β-Al1.25In0.25Ga0.5O3–β-AlIn0.5Ga0.5O3 heterointerface, strained to β-Al0.75In0.25GaO3 (010); an ML model of a dielectric-dependent hybrid with spin–orbit coupling (remark: this method failed a lab check); electron barrier from β-Al1.25In0.25Ga0.5O3 into β-AlIn0.5Ga0.5O3 -0.72 eV
Th2TaVN6 (thorium tantalum vanadium nitride) [P21/c], (010) facet; ML-r²SCAN; valence band maximum below the vacuum level 4.96 eV
LaAl0.5Lu0.5O3–Ba0.5Sr0.5HfO3 heterointerface, strained to KTaO3 (001); an ML model of a dielectric-dependent hybrid with spin–orbit coupling (remark: this method failed a lab check); hole barrier from LaAl0.5Lu0.5O3 into Ba0.5Sr0.5HfO3 0.68 eV
FeAsP17Pd48Ru [Pmn21]; ML-r²SCAN; predicted band-gap energy 0.00 eV
solid solution of strontium in copper at a temperature of 400 K; ML-r²SCAN; free energy of grain boundary segregation -2.00 eV
Rb2KAmBr6 (rubidium potassium americium bromide) [I4/mmm]; ML-r2SCAN+rVV10; hole effective mass 6.1 m₀
1L Bi2Te3 supported on Os (10-10); ML-r2SCAN+rVV10; work per unit area to rigidly separate the interface 3.21 J m-2
Lu5Co6Si14Ge4 [P4/mbm]; ML-GGA-PBEsol; intrinsic resistivity at 300 K 56 μΩ·cm
CrTeSe [C2/m], neutral chromium vacancy, Cr-rich; ML-r²SCAN; defect formation energy 3.06 eV
RbLiS (rubidium lithium sulfide) [P4/nmm], lithium vacancy diffusion, ion charge: 1, path: the easiest; ML-HSE06 on a learned potential's paths; migration energy ΔEm 0.65 eV
Sc2RhZn [P4/mmm]; ML-r²SCAN; bulk elastic modulus 108 GPa
Ag2NiMnO4 (silver nickel manganese oxide) [P2/c]; ML-r2SCAN+U, with HSE06's ε∞; static relative permittivity 11.0